Estimated by a model fitted to DFT

surrogate HSE06 run on 4H-carborundum, complex formed by substitutional Cl on the C site and substitutional N on the C site (Cl_C–N_C) finished: pairing energy (Cl_C (q = -1) + N_C (q = +1) -> (Cl_C-N_C) (q = 0), energy cost of separating the pair) = 0.79 eV